Approximate values from a learned model for known or invented materials

With ML-r²SCAN+rVV10, we obtain for C11H12OS2 (C2) a heat of formation of -0.07 eV atom⁻¹.

Calculations on Gd(OH)2Cl (P21/m) with ML-r²SCAN+rVV10 yield a bulk modulus of 59 GPa.

With ML-r²SCAN+rVV10, we obtain for CeHgRbTe3 (Cmcm, #63) an estimated energy gap of 0.74 eV.

Calculations on BeCd4Mg11Te16 (I-42m, #121) with ML-HSEsol yield an estimated energy gap of 2.72 eV.

With ML-DFT-r2SCAN, we obtain for V3Rh on Si(001), with segregated Hf an areal energy density of the interface of 0.29 J/m².

Calculations on RhSi (100) (P2_13)/BaMoO4 (001) (I4_1/a) with ML-r²SCAN+rVV10 (remark: this method failed a lab check) yield a work per unit area to separate the interface into two free surfaces of 0.79 J/m².

Calculations on amorphous Fe74Ti26 oxide with ML-r²SCAN with HSE06's shift (remark: a learned potential made the glass; this method failed a lab check) yield an estimated optical gap E_opt from Tauc extrapolation of 3.90 eV.

Calculations on amorphous Co49Fe21P17Nb13 with ML-DFT-r2SCAN (remark: a learned potential made the glass) yield a material density of 8.01 g/cm^3.

Calculations on GdB6 on an InGaAs2 (110) substrate with ML-DFT-r2SCAN yield an areal energy density of the interface of 0.85 J/m².

Calculations on BaLaPt4 (F-43m, #216) with ML-DFT-r2SCAN yield a shear modulus G of 48.1 GPa.

With ML-DFT-r2SCAN, we obtain for AgGe3Te4 (Pm-3m) an electrical resistivity at 300 K of 38.6 uOhm cm.

With ML-r²SCAN with hybrid band edges, we obtain for GaN with a Zr0.7Y0.3O1.85 overlayer (remark: a learned potential made the glass; this method failed a lab check) a conduction band discontinuity (insulator relative to the semiconductor) of 1.40 eV.

Calculations on Br3GaRb (P-62c, #190) with ML-r²SCAN+rVV10 yield an effective mass of electrons of 0.78 mₑ.

Calculations on Pb on a ZnTe (110) substrate with ML-DFT-r2SCAN yield an areal energy density of the interface of 0.31 J/m².

With ML-DFT-HSE06, we obtain for Sr2CoAlO6 (I4/mmm) an estimated energy gap of 0.27 eV.

Calculations on CaSb4SiSr (Pnnn, #48) with ML-DFT-r2SCAN yield a shear modulus G of 20.9 GPa.